Estimated by a model fitted to DFT

Compound  Method  Ideal work of separation (W$_{sep}$) [J m-2]
film of Pr$_{2}$O$_{2}$S(0001) on YAlO$_{3}$(110)  ML-r2SCAN+rVV10  1.22